Estimated by a model fitted to DFT

With ML-predicted DFT (r2SCAN), we obtain for As hopping between interstitial positions in Al2O3 (aluminum oxide) (C2/m) (θ-phase, neutral) a migration barrier of 0.18 eV.

Calculations on Ga_Si-H_i in low quartz (SiO2) with surrogate hybrid DFT (HSE06) yield a binding energy (positive if they attract) (Ga_Si(-1) + H_i(-1) → Ga_Si–H_i(-2)) of -0.81 eV.

With surrogate hybrid DFT (HSE06), we obtain for Ag on Ga's site next to As on N's site in wurtzite GaN (P63mc) (remark: shallow levels aren't counted) a transition level above valence band (+4/+3) of 0.05 eV.

With ML-predicted hybrid DFT (HSE06), we obtain for Be on Si's site next to Sb on Si's site in 4H-SiC (P63mc) (remark: shallow levels aren't counted) a transition level above valence band (0/-1) of 0.71 eV.